Estimates, from a fitted model

# ML-estimated m_e* [m₀]; ML-estimated average atomic volume [Å^3]; ML-estimated modulus of rigidity [GPa]; ML-estimated thermal conductivity [W/(cm K)]
CdF 0.333, 16.3, 19.6, 0.046
BiF0.25Br0.75 (#12) 0.205, 31, 9.1, 0.0062
potassium cadmium antimonide KCdSb 0.093, 32, 14.0, 0.016
holmium selenide Ho2Se3 0.56, 27, 29.1, 0.020